Within ML-r²SCAN, orthorhombic RuHgGaAl (space group Pmmm) is found to have an elastic stiffness constant C44 of 44 GPa.

tetragonal PbSb₄O₁₂ (space group I4/mmm) was studied in ML-r²SCAN, where its elastic stiffness constant C44 equals 65 GPa.

Ta3Nb2O11ClF (space group Pmmn) was studied in ML-r²SCAN, where its elastic stiffness constant C44 equals 43 GPa.

Within ML-r²SCAN, tetragonal Ca₆Cu₁₂Sb₅P₉ (space group P4̄m2) is found to have an elastic stiffness constant C44 of 38 GPa.

tetragonal Tm₆ScAlHg₃Te₄ (space group P4/nmm) was studied in ML-r2SCAN+rVV10, where its elastic stiffness constant C44 equals 31 GPa.

Within ML-r²SCAN, hexagonal Sc₆WSb₂ (space group P6̄2m) is found to have an elastic stiffness constant C44 of 62 GPa.

Within ML-r2SCAN+rVV10, rhombohedral Y₆MnTe₁₀ (space group R3̄m) is found to have an elastic stiffness constant C44 of 20 GPa.

Within ML-r²SCAN, monoclinic SrInAlS₄ (space group P2₁/c) is found to have an elastic stiffness constant C44 of 20 GPa.

rhombohedral BaCa₂MgY₄ (space group R3̄m) was studied in ML-r²SCAN, where its elastic stiffness constant C44 equals 12 GPa.

Within ML-r²SCAN, La7Y3Al9ZnPt14 (space group P-1) is found to have an elastic stiffness constant C44 of 34 GPa.

orthorhombic Zr₂Co₃Ir (space group Cmcm) was studied in ML-r²SCAN, where its elastic stiffness constant C44 equals 61 GPa.

Within ML-r²SCAN, orthorhombic La₃Zn₄Ge₄ (space group Immm) is found to have an elastic stiffness constant C44 of 55 GPa.

cubic Mg₄P₆N₁₂O (space group I4̄3m) was studied in ML-r²SCAN, where its elastic stiffness constant C44 equals 100 GPa.

rhombohedral V₂Ni₂C (space group R3̄m) was studied in ML-r²SCAN, where its elastic stiffness constant C44 equals 74 GPa.

Within ML-r²SCAN, hexagonal indium fluoride (InF₃) (space group P6̄2m) is found to have an elastic stiffness constant C44 of 35 GPa.

Mg2GaAg2 (space group C2/m) was studied in ML-r²SCAN, where its elastic stiffness constant C44 equals 31 GPa.

rhombohedral PdTi₃Co₄ (space group R3̄m) was studied in ML-r²SCAN, where its elastic stiffness constant C44 equals 70 GPa.

Within ML-r²SCAN, tetragonal Ba₄Fe₃Al₁₆ (space group P4/mmm) is found to have an elastic stiffness constant C44 of 45 GPa.

Within ML-r²SCAN, rhombohedral Sr₇Al₁₀ (space group R3̄m) is found to have an elastic stiffness constant C44 of 28 GPa.

Within ML-r²SCAN, rhombohedral VFe₆Co₆Si₁₀W (space group R3̄m) is found to have an elastic stiffness constant C44 of 115 GPa.

triclinic C₉H₁₀V₄O₂ (space group P1̄) was studied in ML-r2SCAN+rVV10, where its elastic stiffness constant C44 equals 18 GPa.

Within ML-r²SCAN, tetragonal Sc₅RhGa₄ (space group P4/mmm) is found to have an elastic stiffness constant C44 of 70 GPa.

orthorhombic La₂InPd₂ (space group Immm) was studied in ML-r²SCAN, where its elastic stiffness constant C44 equals 18 GPa.

orthorhombic Sr₂LaBS₅ (space group Cmc2₁) was studied in ML-r2SCAN+rVV10, where its elastic stiffness constant C44 equals 17 GPa.